Machine-learning estimates, not calculations

Bi migration by the vacancy mechanism in SiC (space group P63mc) (4H, on C's site, paired with a vacancy of C, charge -1) was studied in ML-DFT-HSE06, where its migration barrier equals 4.79 eV.
Within ML-DFT-r2SCAN, the Ga–vacancy pair moving on the P sublattice in zinc-blende InP (singly negative) is found to have a migration barrier of 2.27 eV.